Estimates for ideal, clean interfaces

Task: estimate the surrogate r2SCAN+rVV10 result for the orthorhombic ZnSiN2 (010)/orthorhombic Ca3VN3 (100) interface.
Answer: work of separation 1.75 J/m²

Q: What does surrogate r2SCAN+rVV10 give for Fm-3m Ag(100) on I4/mcm Ta2Ni(101)?
A: The work of separation is 3.1 J/m².

Q: What does surrogate r2SCAN+rVV10 give for the NaCl-type ThP (100)/cubic Ca (100) interface?
A: The work of separation is 1.1 J/m².

Task: estimate the surrogate r2SCAN+rVV10 result for Cmcm NbB(001) on I4/mmm Ba3In2O6(001) (remark: this method failed a lab check: work of separation).
Answer: work of separation 2.18 J/m²